an ML model of a dielectric-dependent hybrid + spin-orbit coupling predicts that the KTaO3/Sr0.5Pb0.5Zr0.25Ti0.75O3 heterojunction on a (001) SrHf0.25Ti0.75O3 substrate (remark: this method failed a lab check) has a valence band lineup (first layer measured from the second layer) of -1.11 eV.
an ML model of a dielectric-dependent hybrid + spin-orbit coupling predicts that the BaTiO3/Ca0.5Ba0.5TiO3 heterojunction on a (001) KTa0.75Sb0.25O3 substrate (remark: this method failed a lab check) has a valence band lineup (first layer measured from the second layer) of 0.09 eV.
an ML model of a dielectric-dependent hybrid + spin-orbit coupling predicts that the β-Al0.5In0.25Ga1.25O3/β-Ga1.5Al0.5O3 heterojunction on a (−201) β-Al1.25Ga0.75O3 substrate (remark: this method failed a lab check) has a valence band lineup (first layer measured from the second layer) of 0.25 eV.
an ML model of a dielectric-dependent hybrid + spin-orbit coupling gives the Na0.5K0.5NbO3/PbTiO3 heterojunction on a (001) Ba0.5Ca0.5HfO3 substrate (remark: this method failed a lab check) a valence band lineup (first layer measured from the second layer) of -0.74 eV.
an ML model of a dielectric-dependent hybrid + spin-orbit coupling predicts that the Sr0.5Ca0.5Zr0.75Sn0.25O3/Ca0.5Ba0.5SnO3 heterojunction on a (001) SrHf0.75Ti0.25O3 substrate (remark: this method failed a lab check) has a valence band lineup (first layer measured from the second layer) of 0.13 eV.
an ML model of a dielectric-dependent hybrid + spin-orbit coupling gives La0.5Bi0.5ScO3/SrHfO3 on KNbO3(001) (remark: this method failed a lab check) a valence band lineup (first layer measured from the second layer) of 1.31 eV.
an ML model of a dielectric-dependent hybrid + spin-orbit coupling predicts that the LaSc0.5Al0.5O3/NaSb0.5Ta0.5O3 heterojunction on a (001) Ba0.5Ca0.5TiO3 substrate (remark: this method failed a lab check) has a valence band lineup (first layer measured from the second layer) of 0.47 eV.
an ML model of a dielectric-dependent hybrid + spin-orbit coupling predicts that the Bi0.5La0.5InO3/CaSnO3 heterojunction on a (001) K0.5Na0.5Nb0.5Sb0.5O3 substrate (remark: this method failed a lab check) has a valence band lineup (first layer measured from the second layer) of 1.65 eV.
an ML model of a dielectric-dependent hybrid + spin-orbit coupling predicts that the β-In0.5Al1.5O3/β-AlGa0.5In0.5O3 heterojunction on a (010) β-Ga2O3 substrate (remark: this method failed a lab check) has a valence band lineup (first layer measured from the second layer) of -0.18 eV.
an ML model of a dielectric-dependent hybrid + spin-orbit coupling predicts that Sr0.5Pb0.5TiO3/CaHf0.25Sn0.75O3 on La0.5Bi0.5GaO3(001) (remark: this method failed a lab check) has a valence band lineup (first layer measured from the second layer) of 1.86 eV.
an ML model of a dielectric-dependent hybrid + spin-orbit coupling predicts that the β-Al1.25In0.25Ga0.5O3/β-Ga0.5Al1.5O3 heterojunction on a (001) β-Al0.5Ga1.5O3 substrate (remark: this method failed a lab check) has a valence band lineup (first layer measured from the second layer) of 0.12 eV.
an ML model of a dielectric-dependent hybrid + spin-orbit coupling predicts that the β-Ga1.25Al0.75O3/β-Al1.25In0.25Ga0.5O3 heterojunction on a (−201) β-AlGaO3 substrate (remark: this method failed a lab check) has a valence band lineup (first layer measured from the second layer) of -0.08 eV.
an ML model of a dielectric-dependent hybrid + spin-orbit coupling gives the BiScO3/Bi0.5La0.5LuO3 heterojunction on a (001) Sr0.5Pb0.5SnO3 substrate (remark: this method failed a lab check) a valence band lineup (first layer measured from the second layer) of -0.20 eV.
an ML model of a dielectric-dependent hybrid + spin-orbit coupling predicts that the LaInO3/SrZrO3 heterojunction on a (001) BaZrO3 substrate (remark: this method failed a lab check) has a valence band lineup (first layer measured from the second layer) of 0.58 eV.
an ML model of a dielectric-dependent hybrid + spin-orbit coupling predicts that the PbZrO3/KTaO3 heterojunction on a (001) NaTaO3 substrate (remark: this method failed a lab check) has a valence band lineup (first layer measured from the second layer) of 1.22 eV.
an ML model of a dielectric-dependent hybrid + spin-orbit coupling predicts that the Pb0.5Sr0.5ZrO3/KTaO3 heterojunction on a (001) BaSn0.75Ge0.25O3 substrate (remark: this method failed a lab check) has a valence band lineup (first layer measured from the second layer) of 0.86 eV.
an ML model of a dielectric-dependent hybrid + spin-orbit coupling predicts that BiAlO3/NaTa0.5Sb0.5O3 on SrHf0.5Ti0.5O3(001) (remark: this method failed a lab check) has a valence band lineup (first layer measured from the second layer) of 0.94 eV.
an ML model of a dielectric-dependent hybrid + spin-orbit coupling predicts that PbZrO3/Ba0.5Pb0.5ZrO3 on Ba0.5Ca0.5ZrO3(001) (remark: this method failed a lab check) has a valence band lineup (first layer measured from the second layer) of 0.27 eV.
an ML model of a dielectric-dependent hybrid + spin-orbit coupling predicts that the BaSn0.5Zr0.5O3/SrSnO3 heterojunction on a (001) PbZr0.75Ti0.25O3 substrate (remark: this method failed a lab check) has a valence band lineup (first layer measured from the second layer) of 0.13 eV.
an ML model of a dielectric-dependent hybrid + spin-orbit coupling predicts that the β-Al0.25In0.5Ga1.25O3/β-Ga1.75In0.25O3 heterojunction on a (001) β-Al0.5In0.25Ga1.25O3 substrate (remark: this method failed a lab check) has a valence band lineup (first layer measured from the second layer) of 0.16 eV.
an ML model of a dielectric-dependent hybrid + spin-orbit coupling predicts that β-AlGaO3/β-Al0.75In0.5Ga0.75O3 on β-Al0.25In0.5Ga1.25O3(010) (remark: this method failed a lab check) has a valence band lineup (first layer measured from the second layer) of 0.01 eV.
an ML model of a dielectric-dependent hybrid + spin-orbit coupling gives the NaSb0.5Ta0.5O3/KNbO3 heterojunction on a (001) SrSnO3 substrate (remark: this method failed a lab check) a valence band lineup (first layer measured from the second layer) of -0.50 eV.
an ML model of a dielectric-dependent hybrid + spin-orbit coupling gives the β-In0.5Al0.5GaO3/β-Ga1.25Al0.75O3 heterojunction on a (−201) β-Ga2O3 substrate (remark: this method failed a lab check) a valence band lineup (first layer measured from the second layer) of 0.51 eV.
an ML model of a dielectric-dependent hybrid + spin-orbit coupling gives SrHf0.5Ti0.5O3/KTaO3 on Ba0.5Ca0.5HfO3(001) (remark: this method failed a lab check) a valence band lineup (first layer measured from the second layer) of -0.17 eV.